1. ZrBaF6 (R-3m), Zr self-interstitial (Zr(i)): ML-r2SCAN with HSE06 band edges (remark: further charges may be stable) transition level above valence band (+1/0) 7.49 eV
2. Rb6CdF8 (Fm-3m): ML-r²SCAN estimated band gap 5.16 eV
3. AuTeO4 (P2_1/c): ML-GGA-PBEsol bulk modulus 136 GPa
4. Na3Ir4O12 (P2): ML-r²SCAN bulk modulus 102 GPa